Machine-learning estimates for materials that may not exist (not simulated directly)

ML-r2SCAN predicts that the (010) face of AgInMo₂O₈ (space group P2/c) has a surface energy of 0.4 J/m².
ML-r2SCAN gives a neutral vacant Ru site (Va_{Ru}) in V₂Ru₃Cu (space group P4/mmm) (at the Ru-rich extreme) a formation enthalpy of 1.9 eV.
ML-r2SCAN gives Mg₇Al₂InPt₄ (space group Pbca) a bare plasma frequency ωpl of 4.2 eV.
ML-r²SCAN+U predicts that SrBa2(PO4)2 (space group P-1) (remark: without LO-TO splitting) has a top zone-centre optical mode of 1085 1/cm.